* a-Sn18Si13S69: ML-r²SCAN+rVV10 (remark: a learned potential made the glass) E-modulus 18 GPa
* amorphous Hf61Mg31Fe8 oxide: ML-r²SCAN+rVV10 (remark: a learned potential made the glass) E-modulus 139 GPa
* amorphous Al52Ir37La11 oxide: ML-r²SCAN+rVV10 (remark: a learned potential made the glass) E-modulus 112 GPa
* a-Ga12Te37Se51: ML-r²SCAN+rVV10 (remark: a learned potential made the glass) E-modulus 20 GPa